Machine-learning estimates, not calculations

HfW2(100) (Fd-3m) grown on TaN(10-11) (P-62m); ML-predicted r²SCAN+rVV10; interfacial work of separation: 4.55 J/m²
AcH2(111) (Fm-3m) grown on Ag(110) (Fm-3m); ML-predicted r²SCAN+rVV10; interfacial work of separation: 1.59 J/m²
ScRh3(100) (Pm-3m) grown on Nb3Te(111) (Pm-3n); ML-predicted r²SCAN+rVV10; interfacial work of separation: 4.86 J/m²
Cu3Au(110) (Pm-3m) grown on SrO(100) (Fm-3m); ML-predicted r²SCAN+rVV10 (remark: this method failed a lab check: work of separation); interfacial work of separation: 1.41 J/m²
Ti2AlN(0001) (P63/mmc) grown on HfO2(110) (Pca21); ML-predicted r²SCAN+rVV10 (remark: this method failed a lab check: work of separation); interfacial work of separation: 2.8 J/m²
Co(0001) (P63/mmc) grown on CaCl2(110) (Pnnm); ML-predicted r²SCAN+rVV10 (remark: this method failed a lab check: work of separation); interfacial work of separation: 0.5 J/m²
Rh(111)/WO2(111) (tugarinovite structure) interface; ML-predicted r²SCAN+rVV10 (remark: this method has passed no lab check, and failed one on pairs that react); interfacial work of separation: 2.53 J/m²
Pt(100) (Fm-3m) grown on Cs2Se3(110) (Cmc21); ML-predicted r²SCAN+rVV10 (remark: this method failed a lab check: work of separation); interfacial work of separation: 1.39 J/m²
Pt6Si5(001) (P21/m) grown on Sc3InN(110) (Pm-3m); ML-predicted r²SCAN+rVV10; interfacial work of separation: 3.38 J/m²
Nb3Au(110) (Pm-3n) grown on V2C(110) (Pbcn); ML-predicted r²SCAN+rVV10; interfacial work of separation: 5.67 J/m²
Pnma IrSi(101) on Fm-3m Cu(100); ML-predicted r²SCAN+rVV10; interfacial work of separation: 3.24 J/m²
Cmcm ScSi(010) on Pbcn Mo2C(101); ML-predicted r²SCAN+rVV10; interfacial work of separation: 3.68 J/m²
Sr(0001) (P63/mmc) grown on LaNi2(100) (Fd-3m); ML-predicted r²SCAN+rVV10; interfacial work of separation: 1.55 J/m²
Ag2GeS3(010) (Cmc21) grown on ZnO(0001)B (P63mc); ML-predicted r²SCAN+rVV10; interfacial work of separation: 1.12 J/m²
AlSb(100) (F-43m) grown on CsF(100) (Fm-3m); ML-predicted r²SCAN+rVV10; interfacial work of separation: 0.77 J/m²
ThN(100) (Fm-3m) grown on PtAl(100) (P213); ML-predicted r²SCAN+rVV10; interfacial work of separation: 2.41 J/m²
Na(110) on LaScO3(010) (orthorhombic perovskite structure); ML-predicted r²SCAN+rVV10 (remark: this method failed a lab check: a work of adhesion's change between two substrates); interfacial work of separation: 1.08 J/m²
VB(010) (Cmcm) grown on BaMg2P2(10-11) (P-3m1); ML-predicted r²SCAN+rVV10 (remark: this method failed a lab check: work of separation); interfacial work of separation: 1.58 J/m²
Zr2InN(10-10) (P63/mmc) grown on KHoS2(10-14) (R-3m); ML-predicted r²SCAN+rVV10 (remark: this method failed a lab check: work of separation); interfacial work of separation: 0.72 J/m²
ZrW2(100) (Fd-3m) grown on CeO2(110) (Fm-3m); ML-predicted r²SCAN+rVV10 (remark: this method failed a lab check: work of separation); interfacial work of separation: 2.81 J/m²
TlAlF4(001) (P4/mmm) grown on GaN(10-10) (P63mc); ML-predicted r²SCAN+rVV10; interfacial work of separation: 0.46 J/m²
Y5Ge3(10-10) (P63/mcm) grown on GaSb(110) (F-43m); ML-predicted r²SCAN+rVV10 (remark: this method failed a lab check: work of separation); interfacial work of separation: 1.94 J/m²
Ta2Se3(10-1) (P21/m) grown on PtS(101) (P42/mmc); ML-predicted r²SCAN+rVV10 (remark: this method failed a lab check: work of separation); interfacial work of separation: 0.56 J/m²
P-3m1 ZrTe2(0001) on Fm-3m ZrO2(111); ML-predicted r²SCAN+rVV10 (remark: this method failed a lab check: work of separation); interfacial work of separation: 0.28 J/m²